Formula, Symmetry, Theory, Remark, Highest phonon wavenumber at q = 0 (without LO–TO splitting) [cm^-1]
TbSbSe, "Pnma, #62", ML-DFT (r2SCAN), without LO-TO splitting, 184
YbTi2B2, "I4/mmm, #139", ML-DFT (r2SCAN), without LO-TO splitting, 608
CaRu2As2, "I4/mmm, #139", ML-DFT (r2SCAN), without LO-TO splitting, 284
Li3Ni2SbO6, "C2/m, #12", ML-r2SCAN+U, without LO-TO splitting, 631
AgNdO2, "R-3m, #166", ML-r2SCANh, without LO-TO splitting, 602
Tm10Zr4O23, "Amm2, #38", ML-DFT (r2SCAN), without LO-TO splitting, 719
FeAlF5, "C2/m, #12", ML-r2SCAN+U, without LO-TO splitting, 692
Ca3TeO6, F222, ML-DFT (r2SCAN), without LO-TO splitting, 713
BiAl2Se4, "P4/nnc, #126", ML-DFT (r2SCAN), without LO-TO splitting, 435
Cu2VO3(PO4), "Pmc2_1, #26", ML-r2SCAN+U, without LO-TO splitting, 1145
Ca2MnTiO6, "P2_1/c, #14", ML-r2SCAN+U, without LO-TO splitting, 803
AgCrHfS4, "P2, #3", ML-r2SCAN+rVV10, without LO-TO splitting, 368
ZrGaSe3, Cmc21, ML-r2SCAN+rVV10, without LO-TO splitting, 287
CoNiAlO4, "R3, #146", ML-r2SCAN+U, without LO-TO splitting, 719
HgSc2S4, Pbam, ML-r2SCANh, without LO-TO splitting, 370
MgBi5O9, "P1, #1", ML-r2SCAN+rVV10, without LO-TO splitting, 626
Li3AlSiO5, "Pna2_1, #33", ML-DFT (r2SCAN), without LO-TO splitting, 1030
YB, Cmcm, ML-r2SCAN+rVV10, without LO-TO splitting, 936
La14Tl2Ge7S31, Fmm2, ML-DFT (r2SCAN), without LO-TO splitting, 399
Rh3O4F, P2/c, ML-DFT (r2SCAN), without LO-TO splitting, 671
vanadyl arsenate, "Fdd2, #43", ML-DFT (r2SCAN), without LO-TO splitting, 1044
LiNO2, "Imm2, #44", ML-DFT (r2SCAN), without LO-TO splitting, 1406
K7Mo3O13, P21/m, ML-r2SCAN+U, without LO-TO splitting, 922
CdZr2O5, Cmcm, ML-hybrid DFT (HSE06), without LO-TO splitting, 758
MnSbS, "I4_1/amd, #141", ML-DFT (r2SCAN), without LO-TO splitting, 310
AgMnTeO6, "P4_2nm, #102", ML-r2SCAN+U, without LO-TO splitting, 701
Al4Fe3NiH20, "P2_1/c, #14", ML-DFT (r2SCAN), without LO-TO splitting, 2254
Hf2Ta2Ti2GaFeO16, "P2, #3", ML-r2SCAN+U, without LO-TO splitting, 840
ZnAlAsS, "R3m, #160", ML-DFT (r2SCAN), without LO-TO splitting, 414
Zr5GaSn3, "P6_3/mcm, #193", ML-DFT (r2SCAN), without LO-TO splitting, 265
Y8GaGe5, I-4, ML-DFT (r2SCAN), without LO-TO splitting, 209
Sr4Zr3IrO12, "P4/m, #83", ML-DFT (r2SCAN), without LO-TO splitting, 813